Machine-learning estimates for real and hypothetical materials.

1. In₃AgZr₁₂ in Cmcm: ML-r²SCAN absorption of a small sphere in water (400 to 700 nm) 15.3 μm²/μm³
2. Sn₂Ag₄Lu in Cmmm: ML-r²SCAN absorption of a small sphere in water (400 to 700 nm) 18.7 μm²/μm³
3. TiZr3Fe4 in P4/mmm: ML-r²SCAN elastic constant (C66) 46.0 GPa
4. FrGdS2 in R-3m: ML-r²SCAN+rVV10 and r²SCAN hole polaron binding 83 meV
5. CuCdLa₂As₂O₂ in P-4m2: ML-r²SCAN elastic constant (C13) 50 GPa
6. MnHf₆Sb₂ in P-62m: ML-r²SCAN states at Fermi level 0.473 per eV per atom
7. Mg3Sn2Al2 in Immm: ML-r²SCAN absorption of a small sphere in water (700 to 1350 nm) 3.93 μm²/μm³
8. PaTm₃N₄ in R-3m: ML-r²SCAN+rVV10 density 11.9 g/cm³